NbTlO<sub>2</sub>F<sub>2</sub>(1 0 0) surface (P2<sub>1</sub>/c), from the bulk band edges / ML-HSE06 / ionization energy: 6.70 eV
HfTiFe2Ir2Ga2 (P-4m2), (100) surface, from the bulk band edges / ML-r2SCAN / ionization energy: 4.39 eV
VFeGa<sub>2</sub>O<sub>6</sub>(0 0 1) surface (C2/c), from the bulk band edges / ML-r²SCAN+U / ionization energy: 5.39 eV
TaTiSbO<sub>6</sub>(0 0 1) surface (P-1), from the bulk band edges / ML-r2SCAN / ionization energy: 5.95 eV
ordered Sr<sub>0.25</sub>Ca<sub>0.75</sub>F<sub>2</sub>(2 1 0) surface (Pm-3m), from the bulk band edges / ML-r2SCAN / ionization energy: 7.97 eV
BiNaS<sub>2</sub>(01-12) surface (R-3m), from the bulk band edges / ML-HSE06 / ionization energy: 5.55 eV
AgBaSb(10-11) surface (P6<sub>3</sub>/mmc), from the bulk band edges / ML-r²SCAN+rVV10 / ionization energy: 2.39 eV
TiLi<sub>2</sub>S<sub>3</sub>(1 1 1) surface (C2/c), from the bulk band edges / ML-r²SCAN+rVV10 / ionization energy: 5.56 eV
FeMoLa<sub>2</sub>O<sub>6</sub>(11-20) surface (R-3), from the bulk band edges / ML-r²SCAN+U / ionization energy: 4.45 eV
NbAuF<sub>10</sub>(1 1 -2) surface (P-1), from the bulk band edges / ML-r2SCAN / ionization energy: 10.16 eV
ScGdO<sub>3</sub>(11-20) surface (P6<sub>3</sub>/mmc), from the bulk band edges / ML-r2SCAN / ionization energy: 5.19 eV
C21H17NO (P21), (100) surface, from the bulk band edges / ML-r²SCAN+rVV10 / ionization energy: 5.07 eV
CdCa<sub>2</sub>Rb<sub>3</sub>F<sub>9</sub>(20-21) surface (P-3m1), from the bulk band edges / ML-r2SCAN / ionization energy: 7.30 eV
AgLaRaSe<sub>2</sub>S(1 1 1) surface (Cmcm), from the bulk band edges / ML-HSE06 / ionization energy: 5.17 eV
Fe<sub>7</sub>TcAs<sub>8</sub>O<sub>32</sub>(0 1 0) surface (Pm), from the bulk band edges / ML-HSE06 / ionization energy: 7.92 eV
Cu2MgMn3O8 (P4332), (310) surface, from the bulk band edges / ML-HSE06 / ionization energy: 5.75 eV